Task: estimate the ML-PBEsol+U result for Al3BBeMgO8 [Pmn2_1].
Answer: εs 9.1